Surrogate-model predictions

The complex formed by a vanadium interstitial defect and Hf-site In in monoclinic hafnium dioxide was studied in ML-estimated HSE06 (remark: shallow levels aren't counted), where its trap level Et − Ev (0/−) equals 4.27 eV. Within surrogate HSE06, interstitial Cl next to interstitial K in β-Ga2O3 [C2/m] (remark: shallow levels aren't counted) is found to have a trap level Et − Ev (+/0) of 3.13 eV.